Values estimated by a neural network for materials that may not exist (not calculations)

When Pm-3m HoRh(100) on Cm AlGa3N4(010) [wurtzite (11-20)] is calculated with ML-r2SCAN+rVV10 (remark: this method failed a lab check), the work of separation is 2.7 J m-2.
When CaLi2Mo6Se8 [P-1, No. 2] is calculated with ML-r2SCAN, the incompressibility is 57 GPa.
When 1L-BiOCl/ruthenium aluminide (110) is calculated with ML-r2SCAN+rVV10 with HSE06 band edges (remark: this method failed a lab check), the Ec − EF at the interface is -0.3 eV.
We ran ML-r2SCAN+rVV10 with HSE06 band edges on CaAg(010) on top of aluminum niobate (001) (remark: this method failed a lab check) and found that its Ec − EF at the interface is 0.2 eV.
We ran ML-r2SCAN on amorphous Al52C48 oxide (remark: a learned potential made the glass) and found that its static relative permittivity εr is 5.9.
When the (111) face of Be4NbTc [F-43m, No. 216] is calculated with ML-r2SCAN, the workfunction is 4.5 eV.
We ran ML-r2SCAN on the (010) surface of PuAlO3 [P21/c] and found that its adsorption energy E_ads of H at the r2SCAN level is -0.3 eV.
When the (103) face of Ba4MgSr [P4/mmm, No. 123] is calculated with ML-RPBE, the energy of hydrogen adsorption with the revised Perdew–Burke–Ernzerhof (RPBE) functional is -0.5 eV.
When a NbGa3/germanium(110) stack is calculated with ML-r2SCAN with HSE06 band edges (remark: this method failed a lab check), the Ec − EF at the interface is 0.5 eV.
When a RhBi2/InGaAs2(001) stack is calculated with ML-r2SCAN with HSE06 band edges (remark: this method failed a lab check), the Ec − EF at the interface is 0.0 eV.
When BaO-SiO2-TiO2 glass (molar ratio 46:28:26) is calculated with ML-r2SCAN (remark: a learned potential made the glass), the predicted gap with tail states is 3.6 eV.
We ran ML-r2SCAN on GeNd5S5 [C2/m, No. 12] and found that its shear modulus is 42 GPa.
When HgSe22Sn11 [P-1, No. 2] is calculated with ML-r2SCAN+rVV10, the predicted band gap is 0.1 eV.
We ran ML-r2SCAN+rVV10 with HSE06 band edges on the ThNiSn(110)/CsHgF3(100) heterojunction and found that its ΔEv (ThNiSn relative to CsHgF3) is 2.2 eV.
We ran ML-r2SCAN on an isolated Al impurity in Ni [Pm-3n, No. 223] and found that its solution energy relative to the elemental solute is -1.5 eV.
We ran ML-r2SCAN and r2SCAN+rVV10 on Al2As2PoSSn2 [P1, No. 1] and found that its low-frequency dielectric constant is 14.
We ran ML-HSE06 on Mn3V3Cu3S11 [R3m] and found that its predicted band gap is 0.0 eV.
We ran an ML model of the study of adsorption in HSE06+D4 (starting from r2SCAN's structures) on the (011) surface of La3Ga2Al9 [Immm] and found that its adsorption energy E_ads of CO calculated using HSE06 with the D4 dispersion correction is -1.1 eV.
We ran ML-r2SCAN, from the Fermi surface on CNa7Sn2 [R-3m, No. 166] and found that its mean plasma frequency is 3.1 eV.
We ran ML-r2SCAN with hybrid band edges on amorphous Sn0.6Al0.4O1.8 on GaN (remark: a learned potential made the glass; this method failed a lab check) and found that its conduction-band offset ΔEc (barrier for electrons) is -0.4 eV.
When the 1L-MoTe2/a-Ba0.5Zr0.5O1.29N0.14 interface is calculated with ML-r2SCAN with hybrid band edges (remark: a learned potential made the glass; this method failed a lab check), the conduction-band offset ΔEc (barrier for electrons) is 2.7 eV.
When crystalline Nb3Ta on amorphous HfO2 with 4.5 O/nm² between them is calculated with ML-r2SCAN (remark: a learned potential made the glass), the work of separation W_sep without relaxation is 3.0 J m-2.
When Mg4O3Te [R3m, No. 160] is calculated with ML-r2SCAN, the electron effective mass m* is 0.3 mₑ.
When the a-Al2O3/TiPt interface is calculated with ML-r2SCAN (remark: a learned potential made the glass; this method failed a lab check), the WF_eff is 4.1 eV.
We ran ML-HSE06 on a Nd-on-Fe substitution in Fe2O7Si2 [C2/c, No. 15] (remark: further charges may be stable; 4f levels left out) and found that its trap level Et − Ev (0/1+) is 0.8 eV.
We ran ML-r2SCAN+rVV10 on Y2O3-SiO2-Al2O3-La2O3 glass (molar ratio 47.9:34.7:11.6:5.8) (remark: a learned potential made the glass) and found that its density (d) is 4.5 g/cm^3.
When Na2Ba2NpS5 [C2/m] is calculated with ML-r2SCAN (remark: without LO-TO splitting), the top zone-centre optical mode is 298 1/cm.
When Al0.625Ga0.375As/In0.75Ga0.25P on GaAs(001) is calculated with ML-HSE06 + SOC (remark: this method failed a lab check), the ΔEv (Al0.625Ga0.375As relative to In0.75Ga0.25P) is 0.0 eV.
When BaO6TiV2 [Cmc21, No. 36] is calculated with ML-r2SCAN, the electron effective mass m* is 10 mₑ.
When the (100) face of GeNi2Pt3 [Cmmm, No. 65] is calculated with ML-r2SCAN, the surface energy is 1.8 J m-2.
We ran ML-r2SCAN+rVV10 on Li2C2O4·10H2O [P-1, No. 2] and found that its shear modulus is 11 GPa.
We ran ML-r2SCAN+rVV10 with HSE06 band edges on the magnesium selenide (100)/ThCu2P2(10-11) heterojunction and found that its ΔEv (MgSe relative to ThCu2P2) is -1.5 eV.